# Properties predicted by machine learning for real and hypothetical materials

## K(110)/ScPO4(100) (zircon structure)
ML-r²SCAN+rVV10 results
remark: this method failed a lab check
work of separation W_sep: 0.52 J/m^2

## CaPd2Sb2 (P4/mmm), (001) surface
ML-r2SCAN meta-GGA results
CO adsorption energy (r2SCAN): -0.73 eV

## amorphous Si81La10B9 oxynitride with 18% N
ML-r²SCAN+rVV10 results
remark: a learned potential made the glass
mass density: 2.84 g/cc

## two-layer TiBr
ML-r²SCAN+rVV10 results
remark: this method failed a lab check
ideal work of separation: 0.251 J/m^2